Rb6H2Cl3F (C2/m) was studied in ML-r2SCAN+rVV10, where its distance to the next conduction band equals 0.54 eV.